Estimates for ideal, clean interfaces

crystal, functional, remark, ideal work of separation [J/m^2]
orthorhombic ZnCl2(010) deposited on tetragonal RbN3(101), ML-r²SCAN+rVV10, -, 0.56
orthorhombic YSi(001) deposited on hexagonal LaCu2(10-10), ML-r²SCAN+rVV10, -, 2.84
In(101) on Sr2TiO4(001) (K2NiF4 structure), ML-r²SCAN+rVV10, this method failed a lab check: a work of adhesion's change between two substrates, 0.72
hexagonal Ti2AlC(0001) deposited on hexagonal AlN(10-10), ML-r²SCAN+rVV10, this method failed a lab check: work of separation, 3
tetragonal Pt3Ge(101) deposited on CsCl-type HoRh(110), ML-r²SCAN+rVV10, -, 3.44
body-centered cubic Ta(110) deposited on hexagonal Ta3AlC2(0001), ML-r²SCAN+rVV10, -, 5.65
rhombohedral Ti5Al2C3(0001) deposited on cubic LaRh2(111), ML-r²SCAN+rVV10, -, 3.23
I4/mcm Ni2B(110) on I222 Ag2BaSnSe4(010), ML-r²SCAN+rVV10, this method failed a lab check: work of separation, 2.05
fluorite-type PtIn2(110) deposited on α-Ti3AlC2(0001), ML-r²SCAN+rVV10, -, 3.17
P6/mmm VB2(10-12) on Pnma Cr3C2(001), ML-r²SCAN+rVV10, -, 4.86
hexagonal TaB2(0001) deposited on tetragonal NiF2(101), ML-r²SCAN+rVV10, this method failed a lab check: work of separation, 1.55
Fd-3m ScNi2(110) on P6422 TaSi2(10-10), ML-r²SCAN+rVV10, -, 4.92